Surrogate-model predictions

| Crystal | Symmetry | Case | Method | Remark | Result |
|---|---|---|---|---|---|
| InGaZnO4 | P2/m | Fe on In's site next to W on Zn's site, an ordered alloy | surrogate HSE06 | shallow levels aren't counted | ε(+1/0) referenced to the valence band edge 2.95 eV |
| Hf0.5Zr0.5O2 in hafnia's polar orthorhombic form, with Hf and Zr in alternate (001) planes | - | one O atom in an interstitial position with an empty Hf lattice site as its nearest neighbour | ML-HSE06 | shallow levels aren't counted | ε(0/-1) referenced to the valence band edge 1.83 eV |
| wurtzite GaN | - | Sc on Ga's site next to interstitial Na | ML-HSE06 | - | complex binding energy with E_F at mid-gap 0.11 eV |
| germanium | - | nitrogen atom at an interstitial site beside boron replacing a germanium atom | surrogate HSE06 | - | Fermi-level-dependent binding energy at mid-gap 0.97 eV |